{"compound": "Bi4ZrSi5O18", "space_group": "Pm", "method": "ML-r²SCAN", "high-frequency dielectric constant ε∞": 3.57}
{"compound": "BeAlAsTe", "space_group": "Pmn21", "method": "ML-r²SCAN", "high-frequency dielectric constant ε∞": 7.73}
{"compound": "copper mercury oxide (Cu2HgO2)", "space_group": "P31m", "method": "ML-r²SCAN", "r2SCAN electronic dielectric constant": 7.45}
{"compound": "Sc2Te2S", "space_group": "Pbcn", "method": "ML-r²SCAN and r²SCAN+rVV10", "high-frequency dielectric constant ε∞": 10.7}